Surrogate-model predictions

With ML-estimated HSE, we obtain for Be on Hf's site next to interstitial Cu in monoclinic HfO2 in P21/c a pair binding energy ((Be(Hf)-Cu(i))′′′ from Be(Hf)′′ + Cu(i)′, energy cost of separating the pair) of 0.76 eV.